Machine-learning estimates, not calculations

Compound  Method  Remark  Work of separation [J/m²]
cubic YMg (110) on top of cubic ZrMo2 (110)  ML-estimated r2SCAN+rVV10  -  3.27
P-3m1 Sb2Te(0001) on P6/mmm YCo5(0001)  ML-estimated r2SCAN+rVV10  -  2.23
cubic Pd3Sn (110) on top of tetragonal IrO2 (100)  ML-estimated r2SCAN+rVV10  -  2.15
P63/mmc Ta2AlC(0001) on Pm-3m MgPd(110)  ML-estimated r2SCAN+rVV10  -  3.59
cubic PrPt2 (110) on top of tetragonal TlInSe2 (110)  ML-estimated r2SCAN+rVV10  this method failed a lab check: work of separation  1.58
tetragonal TiSb2 (101) on top of cubic YPt2 (100)  ML-estimated r2SCAN+rVV10  -  2.65
cubic Cs (110) on top of rhombohedral GeTe (11-20)  ML-estimated r2SCAN+rVV10  this method failed a lab check: work of separation  0.76
tetragonal Cr5B3 (001) on top of cubic ScS (100)  ML-estimated r2SCAN+rVV10  -  3.1
cubic Cu (100) on top of cubic ZnAl2O4 (100)  ML-estimated r2SCAN+rVV10  this method failed a lab check: work of separation  1.59
In(101) on C-ended Ti3AlC(111) (antiperovskite structure)  ML-estimated r2SCAN+rVV10  this method has passed no lab check, and failed one on pairs that react  2.11
cubic Nb3Pt (111) on top of orthorhombic Ag2GeS3 (100)  ML-estimated r2SCAN+rVV10  this method failed a lab check: work of separation  2.97
orthorhombic Si2N2O (100) on top of rhombohedral MgTiO3 (01-12)  ML-estimated r2SCAN+rVV10  -  3.19
interface between Ce (001) and ZnTiO3 (10−14) (ilmenite structure)  ML-estimated r2SCAN+rVV10  this method failed a lab check: a work of adhesion's change between two substrates  2.29
orthorhombic ScSi (010) on top of cubic YPt2 (100)  ML-estimated r2SCAN+rVV10  -  2.88
orthorhombic Cs2P3 (111) on top of orthorhombic AgCuS (100)  ML-estimated r2SCAN+rVV10  -  0.48
tetragonal Ta5Si3 (101) on top of cubic Au (111)  ML-estimated r2SCAN+rVV10  -  3.2
cubic Pt (100) on top of monoclinic Ni3Sn4 (20-1)  ML-estimated r2SCAN+rVV10  -  3.62
P42/mnm RuO2(101) on Cmcm YSi(010)  ML-estimated r2SCAN+rVV10  -  3.11
orthorhombic SrSn (111) on top of monoclinic CuAl (001)  ML-estimated r2SCAN+rVV10  -  1.8
I4/mmm In(101) on Pbam Pb3O4(110)  ML-estimated r2SCAN+rVV10  this method failed a lab check: work of separation  0.82
cubic YIr2 (100) on top of orthorhombic Ba3GeO (010)  ML-estimated r2SCAN+rVV10  this method failed a lab check: work of separation  1.56
cubic TaIr3 (111) on top of cubic Cu (111)  ML-estimated r2SCAN+rVV10  -  4.01
orthorhombic YGe (010) on top of orthorhombic SrHfO3 (010)  ML-estimated r2SCAN+rVV10  this method failed a lab check: work of separation  2.41
cubic YIr2 (110) on top of cubic Li (100)  ML-estimated r2SCAN+rVV10  -  2.75
cubic PbS (100) on top of orthorhombic LiC (112)  ML-estimated r2SCAN+rVV10  -  0.59
cubic LaS (100) on top of tetragonal Ti5Si4 (001)  ML-estimated r2SCAN+rVV10  -  1.7
P6/mmm NbAu2(11-20) on P4/mmm CuAu(110)  ML-estimated r2SCAN+rVV10  -  3.36
I4/mmm Pa(110) on Immm RbO(011)  ML-estimated r2SCAN+rVV10  this method failed a lab check: work of separation  1.22
orthorhombic In4Se3 (100) on top of cubic AlAs (100)  ML-estimated r2SCAN+rVV10  -  1.19
rhombohedral Bi (0001) on top of tetragonal La2O2Te (102)  ML-estimated r2SCAN+rVV10  this method failed a lab check: work of separation  0.35
cubic Co (100) on top of cubic V3Si (110)  ML-estimated r2SCAN+rVV10  -  4.83
hexagonal CuS (0001) on top of monoclinic TaSb2 (10-1)  ML-estimated r2SCAN+rVV10  -  1.12